Neural-network predictions (not first-principles results).

1. MoCsSi7Te12 in P1, #1, temperature: 300: ML-DFT-r2SCAN mean κ_lat at 300 K with no phonon–isotope scattering (r2SCAN phonon BTE) 0.34 W/(m K)
2. As2RuNiC in P4/mmm: ML-DFT-r2SCAN incompressibility 177 GPa
3. ZrLa3K3O8 in R-3m, #166, (10-14) slab: ML-r2SCAN+rVV10 E_vac − E_VBM 3.95 eV
4. Dy6Ni2Sn in Immm: ML-DFT-r2SCAN shear modulus of elasticity 26.8 GPa
5. Cu3GaAl2Se6 in C2, Ge on Cu's site, in the growth that favours it most: ML-r2SCAN with HSE06 band edges (remark: further charges may be stable) formation energy (EF = Eg/2) 1.78 eV
6. GaAs0.875P0.125/Al0.25Ga0.75As on GaP(001): ML-HSE06+SOC (remark: this method failed a lab check) conduction band offset ΔEc (positive if lower in GaAs0.875P0.125) -0.06 eV
7. ZnAgPO4 in P2_1/c, #14, point defect Li_Zn: ML-r2SCAN with HSE06 band edges (remark: further charges may be stable) trap level Et − Ev (0/-) 1.47 eV
8. Tm2CaTe4 in Pnma, #62: ML-r2SCAN+rVV10 (remark: without LO-TO splitting) maximum zone-center phonon frequency (no LO-TO splitting) 194 cm⁻¹
9. a-Nd0.9La0.1O0.91N0.39 deposited on GaN: ML-r2SCAN with hybrid band edges (remark: a learned potential made the glass; this method failed a lab check; 4f levels left out) conduction-edge offset (barrier for electrons) 0.48 eV
10. amorphous Al47Si43Ti10 oxide: ML-r2SCAN+rVV10 (remark: a learned potential made the glass) Young's modulus 96 GPa
11. Ru2HgMgBr12 in P2_1, #4: ML-r2SCAN+rVV10 conduction-band effective mass 11.7 m_0
12. Pd2As/c-BN(110) interface: ML-r2SCAN with HSE06 band edges (remark: this method failed a lab check) electron Schottky barrier 2.82 eV